Machine-learning estimates, not calculations

Calculations on the $\mathrm{Cl_{Si}}$–$\mathrm{Ni_{i}}$ pair in diamond cubic silicon with ML-estimated HSE yield a complex binding energy for Fermi level at the conduction band minimum (energy cost of separating the pair) of 0.58 eV.
Calculations on the $\mathrm{Cu_{Sc}}$–$\mathrm{F_{i}}$ pair in cubic scandia with ML-HSE (remark: shallow levels aren't counted) yield a (1−/2−) defect level above the top of the valence band of 2.42 eV.
Calculations on the $\mathrm{Be_{B}}$–$\mathrm{I_{N}}$ pair in h-boron nitride with ML-estimated HSE (remark: shallow levels aren't counted) yield a (1+/1−) defect level below the bottom of the conduction band of 0.96 eV.
Calculations on P on O's site next to Sc on Mg's site in MgO (Fm-3m) with estimated HSE (remark: shallow levels aren't counted) yield a (4+/2+) defect level below the bottom of the conduction band of 5.88 eV.